Machine-learning estimates, not calculations

According to surrogate r2SCAN+rVV10, the In(101)/Na2O(111) interface (remark: this method failed a lab check: a work of adhesion's change between two substrates) has a work of separation W_sep of 0.6 J m⁻².

At the surrogate r2SCAN+rVV10 level, a film of Pm-3m Ni3Ge(100) on C2/c NdB3O6(10-1) (remark: this method failed a lab check: work of separation) shows a work of separation W_sep of 1.2 J m⁻².